Machine-learning estimates, not calculations

ML-predicted r2SCAN+rVV10 gives Pm-3m TmAu(111) on P-6m2 WN(0001) a W_sep of 4.48 J/m2.
ML-predicted r2SCAN+rVV10 predicts that hexagonal LaCu2(0001)/fcc Ag(100) has a W_sep of 2.17 J/m2.
ML-predicted r2SCAN+rVV10 predicts that tetragonal Nb5Ge3(110)/γ-AgI(110) (remark: this method failed a lab check: work of separation) has a W_sep of 1.69 J/m2.
ML-predicted r2SCAN+rVV10 predicts that cubic LuRh2(110)/hexagonal Ti2InN(0001) has a W_sep of 4.76 J/m2.
ML-predicted r2SCAN+rVV10 gives orthorhombic MoP2(010)/bcc V(110) a W_sep of 3.96 J/m2.
ML-predicted r2SCAN+rVV10 gives hexagonal LaZn5(11-21)/orthorhombic NbB(010) a W_sep of 3.44 J/m2.
ML-predicted r2SCAN+rVV10 gives C49 ZrSi2(010)/cubic SrN2O6(100) (remark: this method failed a lab check: work of separation) a W_sep of 2.94 J/m2.
ML-predicted r2SCAN+rVV10 predicts that Cu3Au-type PaIr3(100)/orthorhombic PtSi(011) has a W_sep of 4.27 J/m2.
ML-predicted r2SCAN+rVV10 gives F-43m TiNiSn(100) on R-3m CuAlO2(01-12) a W_sep of 1.21 J/m2.
ML-predicted r2SCAN+rVV10 gives Ir(111) on an YB-terminated YB2(11−21) (aluminium diboride structure) substrate (remark: this method has passed no lab check, and failed one on pairs that react) a W_sep of 4.56 J/m2.
ML-predicted r2SCAN+rVV10 gives Ag(001) on a Ti2N(111) (anti-rutile structure) substrate (remark: this method has passed no lab check, and failed one on pairs that react) a W_sep of 2.27 J/m2.
ML-predicted r2SCAN+rVV10 predicts that Heusler Co2FeGa(100)/fcc Pd(111) has a W_sep of 4.64 J/m2.
ML-predicted r2SCAN+rVV10 gives cubic SrTl(110)/cubic MgAl2O4(110) (remark: this method failed a lab check: work of separation) a W_sep of 1.14 J/m2.
ML-predicted r2SCAN+rVV10 predicts that Fm-3m Ca(111) on R-3m RbSmS2(11-20) (remark: this method failed a lab check: work of separation) has a W_sep of 1.15 J/m2.
ML-predicted r2SCAN+rVV10 predicts that Pd(111) on a Mo-terminated MoB2(0001) (rhombohedral MoB2 structure) substrate (remark: this method has passed no lab check, and failed one on pairs that react) has a W_sep of 4.67 J/m2.
ML-predicted r2SCAN+rVV10 predicts that D03 Fe3Si(110)/tetragonal TaTe4(110) has a W_sep of 1.53 J/m2.